* SrY2Ga6 in P6/mmm: ML-r2SCAN meta-GGA estimated energy gap 0.00 eV
* TeBr3 in C2/m, monoclinic: ML-r2SCAN+rVV10 estimated energy gap 1.15 eV
* SiPo2 in P2_1/c, monoclinic: ML-r2SCAN+rVV10 estimated energy gap 0.62 eV
* Au9Mo2Al3Tb6C in Cm, monoclinic: ML-r2SCAN meta-GGA (remark: 4f levels left out) estimated energy gap 0.00 eV
* VPd12Au3 in P1: ML-r2SCAN meta-GGA estimated energy gap 0.00 eV
* PtCr3Zn3Ti2C3 in Amm2, orthorhombic: ML-r2SCAN meta-GGA estimated energy gap 0.00 eV
* VReSi4 in Cmmm: ML-r2SCAN meta-GGA estimated energy gap 0.00 eV
* CoV10Sc4La3Si13 in R-3m, rhombohedral: ML-r2SCAN meta-GGA estimated energy gap 0.00 eV
* BaSb2Te4 in Pnma, orthorhombic: ML-r2SCAN+rVV10 estimated energy gap 0.59 eV
* W2RhMo2Nb3Hf4 in Cm, monoclinic: ML-r2SCAN meta-GGA estimated energy gap 0.00 eV
* Eu6SeS12 in R-3: ML-r2SCAN meta-GGA estimated energy gap 0.00 eV
* InRhSm in P-62m, hexagonal: ML-DFT (PBEsol) (remark: 4f levels left out) estimated energy gap 0.00 eV